ML estimates for real and hypothetical materials (not calculations).

Calculations on the (0 0 1) surface of tetragonal Hf2ON2 in #139 (from the bulk band edges) with ML-r2SCAN yield an ionization potential of 6.1 eV.